Predictions of a model fitted to DFT

Calculations on the PtGa2/CdZnTe2(110) interface with ML-DFT-r2SCAN yield an interfacial energy σ of 0.77 J/m2.